Properties predicted by machine learning for possibly hypothetical materials (not first-principles results):

When Cs9Sc4Tl3Te12 (P2_13) is calculated with ML-r2SCAN+rVV10, the hole mass is 9 m_e.

We ran ML-HSE06 on Ca2AgIrO6 (Fm-3m) and found that its predicted band gap is 0.0 eV.

We ran ML-r2SCAN+rVV10 on the Sb(0001)–1L-MoSSe (Se side down) interface and found that its unrelaxed work of separation is 0.2 J/m².

When a (10-11)-oriented Rb3TlV2O8 surface (P-3m1) (from the bulk band edges) is calculated with ML-HSE06, the ionization potential is 6.4 eV.

When RhIrSb6 (C2/m) is calculated with ML-r2SCAN, the plasma frequency is 0.8 eV.

We ran ML-r2SCAN on the amorphous SiO2/HfO2 interface with 3.6×10¹⁴ cations per cm² (50% Al, 50% Y) added as an oxide layer (remark: a learned potential made the glass; this method failed a lab check; the HfO2 is largely crystalline) and found that its threshold shift is -0.17 V.

When the (131) surface of Pt8Si2B (C2/m) is calculated with ML-r2SCAN, the surface energy is 1.6 J/m².

We ran ML-r2SCAN+rVV10 on Ga0.6W0.4 amorphous alloy (remark: a learned potential made the glass) and found that its Young's modulus is 128 GPa.